These calculated values have been blurred a little, so none is exact.

According to approximate DFT-r2SCAN, the activation energy for diffusion for migration of the W_Ag–V_Ag pair in fcc Ag (remark: The lowest form has the vacancy as far from the guest as the definition allows, so they may repel, and be kept together only by the definition) equals 1.42 eV.
The approximate DFT-r2SCAN functional places the activation energy for diffusion for In migration by the vacancy mechanism in Co (P63/mmc, hcp, on Co's site, paired with a vacancy of Co) at about 2.23 eV.
In the approximate DFT-r2SCAN description of migration of the Ge_Rh–V_Rh pair in fcc Rh, the activation energy for diffusion is 4.12 eV.
The entry for Ga migration by the vacancy mechanism in Rh (Fm-3m, fcc, on Rh's site, paired with a vacancy of Rh) records the approximate DFT-r2SCAN activation energy for diffusion as 3.10 eV.
Q: What is the approximate DFT-r2SCAN activation energy for diffusion for Ge migration by the vacancy mechanism in Ir (Fm-3m, fcc, on Ir's site, paired with a vacancy of Ir)? A: about 3.5 eV.
Our approximate DFT-r2SCAN estimate of the activation energy for diffusion for migration of the Ga_Ru–V_Ru pair in hcp Ru is about 4.65 eV.
Approximate DFT-r2SCAN puts the activation energy for diffusion for migration of the Ni_Ta–V_Ta pair in bcc Ta at about 4.19 eV.
Going by approximate DFT-r2SCAN, the activation energy for diffusion for migration of the Ti_Mo–V_Mo pair in bcc Mo should be about 4.70 eV.
If approximate DFT-r2SCAN is used for migration of the Ta_Rh–V_Rh pair in fcc Rh, the resulting activation energy for diffusion is about 3.6 eV.
The approximate DFT-r2SCAN result for the activation energy for diffusion of migration of the Si_Mo–V_Mo pair in bcc Mo is about 4.5 eV.
If approximate DFT-r2SCAN is used for Zr migration by the vacancy mechanism in Cu (Fm-3m, fcc, on Cu's site, paired with a vacancy of Cu), the resulting activation energy for diffusion is about 1.49 eV.
